Estimates for ideal, clean interfaces

According to surrogate r²SCAN+rVV10, Cmcm Pd3Te2(010) on P63/mmc Ta2AlC(0001) has a work of separation of 3.5 J/m².
At the surrogate r²SCAN+rVV10 level, CaMg2Bi2 (10-11) on a gallium phosphate (0001) substrate shows a work of separation of 1.99 J/m².
According to surrogate r²SCAN+rVV10, I4/m Nb4N5(100) on Pnma TiB(210) has a work of separation of 2.94 J/m².
At the surrogate r²SCAN+rVV10 level, Pd7Se4 (010) on a Pt2Si3 (0001) substrate shows a work of separation of 2.54 J/m².
According to surrogate r²SCAN+rVV10, tin diselenide (0001) on a RbErO2 (0001) substrate has a work of separation of 0.4 J/m².
According to surrogate r²SCAN+rVV10, nickel(II) sulfide (11-20) on a zinc silicon arsenide (110) substrate (remark: this method failed a lab check: work of separation) has a work of separation of 1.13 J/m².
According to surrogate r²SCAN+rVV10, dinickel silicide (101) on a molybdenum (111) substrate has a work of separation of 4.55 J/m².
According to surrogate r²SCAN+rVV10, silver copper sulfide (010) on a zinc selenide (110) substrate has a work of separation of 0.52 J/m².
At the surrogate r²SCAN+rVV10 level, α-W (110) on a SrCuAs (10-10) substrate (remark: this method failed a lab check: work of separation) shows a work of separation of 2.07 J/m².
At the surrogate r²SCAN+rVV10 level, the sodium (110)/lithium phosphate (010) interface (remark: this method failed a lab check: a work of adhesion's change between two substrates) shows a work of separation of 0.37 J/m².
According to surrogate r²SCAN+rVV10, hexagonal yttrium disilicide (10-11) on a CuAu (110) substrate has a work of separation of 2.44 J/m².
According to surrogate r²SCAN+rVV10, Nb3Te (110) on a magnesium oxide (100) substrate (remark: this method failed a lab check: work of separation) has a work of separation of 1.41 J/m².
According to surrogate r²SCAN+rVV10, P63/mmc Ti2InN(10-10) on I41/amd GdVO4(100) (remark: this method failed a lab check: work of separation) has a work of separation of 0.99 J/m².
At the surrogate r²SCAN+rVV10 level, LiPd (10-10) on a gallium germanium telluride (0001) substrate (remark: this method failed a lab check: work of separation) shows a work of separation of 1.21 J/m².
At the surrogate r²SCAN+rVV10 level, titanium carbide (100) on a HfRu (100) substrate shows a work of separation of 3.51 J/m².
According to surrogate r²SCAN+rVV10, ThRh3 (110) on a Bi2Al4O9 (100) substrate (remark: this method failed a lab check: work of separation) has a work of separation of 2.66 J/m².
According to surrogate r²SCAN+rVV10, YCu5 (10-10) on a trigonal silica (10-10) substrate (remark: this method failed a lab check: work of separation) has a work of separation of 3.34 J/m².
At the surrogate r²SCAN+rVV10 level, Pnna SnWO4(010) on P63/mmc MoSe2(0001) shows a work of separation of 0.21 J/m².
At the surrogate r²SCAN+rVV10 level, lutetium (10-10) on a diiron boride (001) substrate shows a work of separation of 4.06 J/m².
According to surrogate r²SCAN+rVV10, palladium (110) on a Pt3Ge2 (100) substrate has a work of separation of 3.65 J/m².
At the surrogate r²SCAN+rVV10 level, ZrNi3 (10-10) on a copper indium sulfide (110) substrate (remark: this method failed a lab check: work of separation) shows a work of separation of 2.18 J/m².
At the surrogate r²SCAN+rVV10 level, vanadium pentoxide (001) on a cubic zirconia (111) substrate shows a work of separation of 0.51 J/m².
According to surrogate r²SCAN+rVV10, Cmc21 Mg2PN3(100) on Fdd2 PtF4(100) has a work of separation of 1.88 J/m².
According to surrogate r²SCAN+rVV10, titanium nitride (100) on a lutetium titanate (100) substrate (remark: this method failed a lab check: work of separation) has a work of separation of 1.27 J/m².
At the surrogate r²SCAN+rVV10 level, holmium (0001) on a Hf2Ge (112) substrate shows a work of separation of 3.1 J/m².
At the surrogate r²SCAN+rVV10 level, P-3m1 ZrTe2(0001) on Cmce CoGe2(111) shows a work of separation of 0.52 J/m².
According to surrogate r²SCAN+rVV10, K2PtS2 (011) on a calcium chloride (010) substrate has a work of separation of 0.36 J/m².
According to surrogate r²SCAN+rVV10, AlInN2 (010) [wurtzite (10-10)] on a BaAu2P4 (001) substrate has a work of separation of 1.71 J/m².
According to surrogate r²SCAN+rVV10, rubidium hydride (110) on a zinc rhodium oxide (100) substrate has a work of separation of 2.29 J/m².
According to surrogate r²SCAN+rVV10, trigonal lanthanum oxide (01-11) on a SrIn2P2 (0001) substrate has a work of separation of 1.26 J/m².
According to surrogate r²SCAN+rVV10, NbRu (101) on a BaAg2 (112) substrate has a work of separation of 2.2 J/m².
At the surrogate r²SCAN+rVV10 level, zirconium monosulfide (001) on a copper dialuminide (211) substrate shows a work of separation of 0.99 J/m².